Estimated by a model fitted to DFT

Task: estimate the estimated HSE06 result for Sb on Cu's site next to Si on Cu's site in cuprite Cu2O (remark: shallow levels aren't counted).
Answer: transition level below conduction band (+2/+1) 1.48 eV

Q: What does ML-predicted HSE06 give for the Al_Zn-C_i pair in zincite (ZnO) (remark: shallow levels aren't counted)?
A: The location of ε(+3/+2) above the valence band edge is 0.52 eV.

Q: What does ML-HSE06 give for P substituting for Ce next to a H interstitial in fluorite CeO2?
A: The pair binding energy (P_Ce(-3) + H_i(+1) → P_Ce–H_i(-2)) is 1.64 eV.

Task: estimate the surrogate r2SCAN result for Cu(i) [0] in BAs (zinc-blende).
Answer: migration barrier 1.09 eV

Q: What does ML-predicted HSE06 give for Zr atom at an interstitial site carrying total charge +4 in GaP [F-43m] (zinc-blende)?
A: The energy barrier for diffusion (excluding formation) is 2.41 eV.

Q: What does ML-estimated HSE06 give for a S_P substitution paired with a N_i interstitial in zinc-blende InP?
A: The binding energy (positive if they attract) (Fermi level at the conduction band's bottom) is 0.68 eV.

Task: estimate the ML-predicted HSE06 result for the first-neighbour pair formed by substitutional Ca on the Mo site and one C atom in place of a host S atom in bulk 2H-MoS2 (remark: shallow levels aren't counted).
Answer: transition level above valence band (+1/0) 0.15 eV

Q: What does surrogate HSE06 give for Zr occupying one Ge site in the first coordination shell of one Ge atom in an interstitial position in rutile GeO2 [P42/mnm]?
A: The charge-conserving binding energy for Zr_Ge(0) + Ge_i(+4) → Zr_Ge–Ge_i(+4) is 0.71 eV.

Q: What does ML-estimated HSE06 give for the Cd_Hf-Sc_Hf complex in monoclinic HfO2?
A: The binding energy of the complex formed via Cd_Hf(-2) + Sc_Hf(-1) → Cd_Hf–Sc_Hf(-3) is -0.33 eV.

Task: estimate the ML-predicted HSE06 result for the N_C-Se_C complex in 4H-SiC [P63mc] (remark: shallow levels aren't counted).
Answer: thermodynamic charge transition level (+1/0) from the valence band 3.02 eV

Q: What does ML-estimated HSE06 give for the -5 state of vacancy-mediated Lu_Zr (V_Zr partner) in monoclinic ZrO2?
A: The migration enthalpy is 2.64 eV.

Q: What does ML-HSE06 give for Na on the Cd site next to a P_Te substitution in zinc-blende CdTe [F-43m]?
A: The stabilization energy of the pair in Na_Cd(-1) + P_Te(+1) → Na_Cd–P_Te(0) is 0.8 eV.

Q: What does ML-estimated HSE06 give for the Mg_In-O_i complex in bixbyite In2O3?
A: The association energy for Mg_In(-1) + O_i(0) → Mg_In–O_i(-1) is 0.45 eV.

Q: What does ML-estimated HSE06 give for one La atom in place of a host Ga atom paired with La substituting for Ga at nearest-neighbour distance in β-Ga2O3?
A: The binding energy for E_F pinned at the host's own trapped hole's level is -0.13 eV.

Task: estimate the surrogate HSE06 result for substitutional C on the S site next to substitutional N on the S site in zinc-blende ZnS [F-43m].
Answer: binding energy (attraction positive) for C_S(+2) + N_S(-1) → C_S–N_S(+1) 1.98 eV

Task: estimate the ML-predicted r2SCAN result for S on As moving with a neighbouring V_As in charge state 0 in GaAs (zinc-blende).
Answer: migration barrier 2.55 eV